Formula, Space group, System, Theory, Remark, Result
NaTa0.25Nb0.75O3/SrTiO3 heterojunction on PrScO3(001), -, -, an ML model of a dielectric-dependent hybrid+SOC, this method failed a lab check, conduction-band offset (SrTiO3 minus NaTa0.25Nb0.75O3) 0.3 eV
amorphous Al54Si37Ti9 oxide, -, -, ML-r²SCAN, a learned potential made the glass, predicted bandgap energy with band tails included 3.2 eV
monoclinic InLaBHS3, Cc, -, ML-r²SCAN, -, average electron effective mass 1.1 m0
(101) orthorhombic Sn3SiO5 surface, Pnma, -, ML-r²SCAN, -, r2SCAN-calculated oxygen adsorption energy ΔE_O 1.6 eV
triclinic Sc6Y3GdTeO18, P1, "V_Y migration, ion charge: 3, path: the easiest", ML-HSE06 on a learned potential's paths, -, migration barrier 3.0 eV
non-crystalline MgTeSe (atomic ratio Mg:Te:Se = 35:21:44), -, -, ML-r2SCAN+rVV10, a learned potential made the glass, Young's modulus 34 GPa
alumotantite (TaAlO4), -, point defect N_O, "an ML model of the study of a defect (r2SCAN, against HSE06's band edges, with one trapped carrier's self-interaction removed)", further charges may be stable, mid-gap defect formation energy in the most favourable chemical-potential limit 2.0 eV
orthorhombic V2Bi24O41, P222, point defect Co_Bi, "an ML model of the study of a defect (r2SCAN, against HSE06's band edges)", further charges may be stable, mid-gap defect formation energy in the most favourable chemical-potential limit 1.2 eV
non-crystalline GeSbTeSe (atomic ratio Ge:Sb:Te:Se = 14:19:61:6), -, -, ML-r2SCAN+rVV10, a learned potential made the glass, Young's modulus 21 GPa
non-crystalline GeTeSe (atomic ratio Ge:Te:Se = 43:26:31), -, -, ML-r²SCAN, a learned potential made the glass, ε(0) 22
monoclinic Ti9Dy6Nd15Se10O40, P21/m, -, ML-HSE06, -, ε_inf 5.1
non-crystalline AlGeSi (atomic ratio Al:Ge:Si = 26:40:34), -, -, ML-r2SCAN with HSE06's shift, a learned potential made the glass; this method failed a lab check, predicted Tauc-plot optical bandgap 1.2 eV
SrLi7Ca9As2N7, C2/c, -, ML-HSE06, -, shear modulus 45 GPa
"crystalline Ta3HfN4/a-HfSiO4 interface, interfacial oxygen 4.5 nm⁻²", -, -, ML-r²SCAN, a learned potential made the glass; this method failed a lab check, EWF 4.9 eV
CuZn(110) on C(111) (diamond structure), -, -, ML-r2SCAN+rVV10 with HSE06 band edges, -, electron barrier height 3.9 eV
W, Im-3m, dilute Ru solute, ML-r²SCAN, -, E_sol relative to the pure solute element 0.9 eV
Ca8In3Ag8Au9, P4mm, -, ML-r²SCAN, -, compression modulus 65 GPa
hexagonal Cr4ReCa, P6422, -, ML-r²SCAN, -, compression modulus 88 GPa
(100) orthorhombic Be2CuP2N5 surface, Cmc21, -, ML-r²SCAN, -, surface energy 1.3 J/m2
Mn3Sn2W21Au10, C2/m, (20-1) surface, ML-r²SCAN, -, surface energy 1.3 J/m2
tetragonal S2Pd4Ge3P, P-4m2, -, ML-r²SCAN, -, shear modulus 28 GPa
monoclinic CaZn2Br6·6H2O, C2/m, point defect V_O, ML-HSE06, further charges may be stable, (0/+) thermodynamic transition level above the valence band edge 1.2 eV
TaRu (110) grown on SnSe (100) [Pnma], -, -, ML-r2SCAN+rVV10, this method failed a lab check, work of separation per unit area 2.1 J/m2
LuScIn6, P4/mmm, -, ML-r²SCAN, -, formation enthalpy -0.4 eV/atom
monoclinic Mg7SrSb16, Cc, -, ML-HSE06, -, ε_inf 12
orthorhombic FeBiO3, Pnma, -, ML-r2SCAN+U, without LO-TO splitting, ω_max(Γ) 604 cm⁻¹
cubic InNbRu2, Fm-3m, -, ML-r²SCAN, -, shear modulus 113 GPa
YB2 on O-terminated diamond(110), -, -, ML-r²SCAN, -, specific interfacial energy -3.7 J/m2
ScHfAs2, P4/mmm, -, ML-r²SCAN, -, room-temperature resistivity 19 μΩ cm
(10-1) monoclinic Ti2PdO6 surface, C2/m, -, ML-r²SCAN, -, IP 7.1 eV
(10-1) monoclinic Nb2Hf6O17 surface, Pm, -, ML-r²SCAN, -, surface energy 1.3 J/m2
(010) orthorhombic Rb2SiSeS2 surface, Imm2, -, ML-r2SCAN+rVV10, -, IP 4.0 eV